According to ML-r²SCAN, CuPdCd2F8 (space group P-1) has a Young modulus of 63 GPa.

According to ML-r2SCAN shifted to the HSE06 gap, aluminium niobate (space group C2/m) has a RI (long-wavelength limit) of 1.96.

At the ML-r²SCAN level, Au3Ge2W2 (space group C2/m) (remark: probably metallic, and in good metals electrons carry most of the heat) shows a lower limit of lattice thermal conductivity of 0.545 W m⁻¹ K⁻¹.

At the ML-r²SCAN level, YbLi2CsO3 (space group C2/m) shows a cohesive energy of 4.42 eV/atom.